Predictions of a model fitted to DFT for materials that may not exist.

At the ML-RPBE level, the (101) surface of ZrCoSn in Pnma, #62 shows an E_ads(H) from RPBE of -0.90 eV.
At the ML-r2SCAN+rVV10 level, a TaRu (110)/cadmium telluride (110) stack (remark: this method failed a lab check) shows a W_sep of 1.89 J/m².
According to ML-DFT-HSE06, a H_{i} center in strontium stannate in I4/mcm, #140 (remark: further charges may be stable) has a (+/0) thermodynamic transition level above the valence band edge of 3.50 eV.
At the ML-r2SCAN with HSE06 band edges level, the YPd3–InGaAs2 (001) interface (remark: this method failed a lab check) shows a Φ_Bn of -0.12 eV.
According to ML-DFT-r2SCAN, RaCaMgTi2CdO8 in P-1, #2 has a valence-band hole effective mass of 3.9 m0.
At the ML-r2SCAN+rVV10 level, amorphous Hf75Pt25 oxynitride with 41% N (remark: a learned potential made the glass) shows an elastic modulus of 152 GPa.
According to ML-r2SCAN+rVV10, Pb2AcPaS6 in R3, #146 has a valence-band hole effective mass of 1.57 m0.
At the ML-r2SCAN+rVV10 level, the (130) surface of AcBiO2S in Cmcm, #63 shows a specific surface energy of 0.76 J/m².